Surrogate-model predictions

ML-predicted HSE06 predicts that In on La's site next to Y on Al's site in rhombohedral perovskite LaAlO3 (remark: shallow levels aren't counted) has a location of ε(+1/0) above the valence band edge of 0.43 eV.
ML-HSE06 predicts that interstitial Be next to interstitial vanadium (V, which isn't a vacancy) in cubic Y2O3 in Ia-3 (remark: shallow levels aren't counted) has an E(3+/2+) - E_VBM of 3.86 eV.
estimated HSE06 gives carbon replacing a zirconium atom next to a chlorine atom at an interstitial site in monoclinic ZrO2 in P21/c (remark: shallow levels aren't counted) a transition level above valence band (+4/+3) of 0.39 eV.
ML-predicted HSE06 gives the Hf_Si-Te_O pair in α-quartz SiO2 (remark: shallow levels aren't counted) a +3/+2 level, VBM-referenced of 0.58 eV.
estimated HSE06 predicts that a hydrogen interstitial beside a chromium interstitial in rutile GeO2 in P42/mnm (remark: shallow levels aren't counted) has a thermodynamic +3/+2 level above the valence band of 2.25 eV.
ML-estimated HSE06 gives Sn replacing an Al atom next to a Cu interstitial in α-Al2O3 (remark: shallow levels aren't counted) a transition level above valence band (0/-2) of 7.39 eV.
ML-HSE06 gives the C_W-Cr_i complex in 2H-WS2 in P63/mmc (remark: shallow levels aren't counted) a transition level for +1/0 relative to the VBM of 0.14 eV.
estimated HSE06 predicts that Cd on the Ga sublattice directly beside Ga at a site normally held by As in zinc-blende GaAs (remark: shallow levels aren't counted) has a position of the +1/0 level above the VBM of 0.04 eV.
ML-predicted HSE06 gives a nearest-neighbor pair of a W atom occupying a Sn site and substitutional C on the O sublattice in tetragonal SnO (remark: shallow levels aren't counted) a +2/+1 level relative to the VBM of 0.51 eV.
surrogate HSE06 predicts that an empty Ga lattice site paired with Br occupying one O site at nearest-neighbour distance in β-Ga2O3 (remark: shallow levels aren't counted) has a +1/0 ionization level above the VBM of 1.39 eV.
ML-estimated HSE06 predicts that interstitial F immediately neighbouring substitutional Sb on the C site in 4H-SiC in P63mc (remark: shallow levels aren't counted) has a ε(+2/+1) above the valence band maximum of 0.52 eV.
estimated HSE06 gives N on the O sublattice and N substituting for O on neighbouring sites in monoclinic HfO2 (remark: shallow levels aren't counted) a ε(+6/+4) above the valence band maximum of 0.49 eV.
ML-HSE06 gives a single H interstitial with the Cl interstitial as its nearest neighbour in bixbyite Sc2O3 (remark: shallow levels aren't counted) a transition level above valence band (+2/+1) of 2.75 eV.
estimated HSE06 predicts that the nearest-neighbour pair of Be occupying one Ti site and Al substituting for Ti in anatase TiO2 (remark: shallow levels aren't counted) has a transition level above valence band (0/-1) of 0.98 eV.
ML-HSE06 gives Cl on the Se site paired with interstitial Cu in 2H-WSe2 in P63/mmc (remark: shallow levels aren't counted) a E(+1/0) − E_VBM of 0.95 eV.
surrogate HSE06 predicts that the Se_N-Cu_i pair in wurtzite GaN (remark: shallow levels aren't counted) has a +2/0 thermodynamic level (from VBM) of 2.57 eV.
ML-estimated HSE06 predicts that Fe on La's site next to Ge on La's site in hexagonal La2O3 (remark: shallow levels aren't counted) has a -4/-6 ionization level above the VBM of 5.02 eV.
ML-estimated DFT-HSE06 gives O on Ge's site next to interstitial vanadium (V, which isn't a vacancy) in zinc-blende SiGe in F-43m (an ordered alloy) (remark: shallow levels aren't counted) a transition level above valence band (0/-1) of 0.94 eV.
ML-estimated HSE06 gives the Se_Si-H_i pair in diamond cubic Si (remark: shallow levels aren't counted) a transition level for +1/0 relative to the VBM of 1.04 eV.
surrogate HSE06 predicts that a W atom occupying a Ga site beside a C atom occupying a Ga site in CuAu-I ordered InGaAs2 (an ordered alloy) (remark: shallow levels aren't counted) has a +3/+2 charge-state transition energy above the VBM of 0.02 eV.
estimated HSE06 gives the nearest-neighbour configuration of a single N atom replacing S and substitutional Si on the Mo site in bulk 2H-MoS2 (remark: shallow levels aren't counted) a transition level above valence band (-2/-3) of 1.36 eV.
ML-HSE06 predicts that a complex of Te on the O site and a Ti_Zn substitution in B4 ZnO (remark: shallow levels aren't counted) has a transition level for +2/+1 relative to the VBM of 2.25 eV.
ML-HSE06 gives the Hf-on-B substitution and interstitial Ni side by side in h-BN (remark: shallow levels aren't counted) a 0/-1 charge-state transition energy above the VBM of 3.9 eV.
ML-estimated HSE06 gives the Sb_Al-Na_i pair in wurtzite AlN (remark: shallow levels aren't counted) a E(+1/-1) − E_VBM of 4.65 eV.
surrogate HSE06 gives a single N atom replacing O immediately neighbouring O at an interstitial site in Hf0.5Zr0.5O2 in hafnia's polar orthorhombic form, with Hf and Zr in alternate (001) planes (remark: shallow levels aren't counted) a +1/-1 thermodynamic level (from VBM) of 2.56 eV.
ML-HSE06 predicts that a vacancy on the Zn site beside C replacing a Se atom in zinc-blende ZnSe (remark: shallow levels aren't counted) has a thermodynamic charge transition level (0/-2) from the valence band of 1.24 eV.
ML-predicted HSE06 gives Ca in place of one Sn atom paired with a N interstitial in rutile SnO2 (remark: shallow levels aren't counted) a transition level above valence band (+1/0) of 1.4 eV.
surrogate HSE06 predicts that a complex of substitutional Na on the Ga site and one Na atom in place of a host Ga atom at nearest-neighbour separation in InGaZnO4 in P2/m (an ordered alloy) (remark: shallow levels aren't counted) has an energy of the 0/-1 transition above the valence band top of 1.2 eV.